Output of a DFT surrogate for known or invented materials (not first-principles results).

We ran ML-r2SCAN on Co deposited on c-BN(110) and found that its interface energy E_int is 4.5 J/m².

When a-Al₂O₃-SiO₂-Sc₂O₃ (molar ratio 27.2:52.9:19.9) is calculated with an ML model of a learned potential, the density is 2.8 g/cm³.

We ran ML-r2SCAN on a (100)-oriented surface of tetragonal Y₂ReN₂ (space group No. 127) and found that its surface formation energy is 1.7 J/m².

We ran ML-r2SCAN+rVV10 on a (001)-oriented surface of monoclinic FrBiMgTe₃ (space group No. 11) and found that its VBM depth below vacuum is 4.3 eV.

We ran ML-HSE06 + spin-orbit coupling on In0.5625Al0.0625Ga0.375As/GaAs on In0.375Al0.625As(001) (remark: this method failed a lab check) and found that its valence band step from GaAs to In₀.₅₆₂₅Al₀.₀₆₂₅Ga₀.₃₇₅As is -0.1 eV.

We ran ML-r2SCAN+rVV10 on a-Si₀.₈₂Al₀.₁₈O₀.₀₆N₁.₂₃ (remark: a learned potential made the glass) and found that its modulus of elasticity is 250 GPa.

When La3AlSe6 (space group Cmc21) is calculated with ML-r2SCAN, the electron effective mass m* is 1.1 m_0.

When a Tm_Bi center in monoclinic Ba₂ErBiO₆ (space group No. 12) is calculated with an ML model of the study of a defect (r2SCAN, against HSE06's band edges) (remark: further charges may be stable), the defect formation energy at mid-gap under the most favorable growth conditions is 1.0 eV.

When a (100)-oriented surface of cubic Sr₄Sb₆O₁₉ (space group No. 197) (from the bulk band edges) is calculated with ML-r2SCAN, the VBM depth below vacuum is 6.8 eV.

We ran ML-r2SCAN on tetragonal Hf₃Te₂ (space group No. 139) and found that its resistivity ρ at 300 K is 52 μΩ cm.

When monoclinic Al₁₅BC₈S₈ (space group No. 5) is calculated with ML-r2SCAN, the ε_s is 9.

When a-TiO₂-Ta₂O₅-Nb₂O₅-SiO₂ (molar ratio 59.6:19.9:12.6:7.9) is calculated with ML-r2SCAN+rVV10 (remark: a learned potential made the glass), the per-atom formation energy is -3.1 eV/atom.

We ran ML-r2SCAN on a (010)-oriented surface of MnP-type chromium arsenide and found that its meta-GGA (r2SCAN) adsorption energy for *O is -0.5 eV.

We ran ML-r2SCAN+U and HSE06 on orthorhombic CaSc₄MnO₁₀ (space group No. 55) and found that its high-frequency relative permittivity is 5.2.

When In5Bi7Sb4Se5 (space group Pbam) is calculated with ML-r2SCAN+rVV10, the formation energy is -0.2 eV/atom.

When tetragonal Al₄BiSb₂As (space group No. 115) (at T = 300 K) is calculated with ML-r2SCAN+rVV10, the phonon thermal conductivity of the isotopically pure crystal is 28 W/(m K).

When a (10-12)-oriented surface of trigonal Ca₇Ba₂Sb₂Te₆ (space group No. 164) is calculated with ML-r2SCAN+rVV10, the surface formation energy is 0.5 J/m².

When amorphous Sn50Ge27Si14Ni9 oxide is calculated with ML-r2SCAN+rVV10 (remark: a learned potential made the glass), the modulus of elasticity is 93 GPa.

When hexagonal LiZr₂O₃ (space group No. 193) is calculated with ML-r2SCAN, the hole effective mass is 0.8 m_0.

We ran ML-r2SCAN on monoclinic AgSi₂As₃ (space group No. 9) and found that its predicted electronic band gap is 0.2 eV.

We ran ML-PBEsol on a (10-17)-oriented surface of rhombohedral Sc₂Zr₃Zn₂ (space group No. 160) and found that its surface formation energy is 1.7 J/m².

We ran ML-r2SCAN with hybrid band edges on a-Nd₀.₆Hf₀.₄O₁.₇/monolayer WS₂ (remark: a learned potential made the glass; this method failed a lab check; 4f levels left out) and found that its conduction band step from WS₂ to Nd₀.₆Hf₀.₄O₁.₇ is 3.1 eV.

We ran ML-r2SCAN+U on orthorhombic MgNiSiS₄ (space group No. 62) and found that its electron effective mass m* is 3 m_0.

We ran ML-r2SCAN on a-Se₅₃Si₃₄Ti₁₃ (remark: a learned potential made the glass) and found that its static relative permittivity is 9.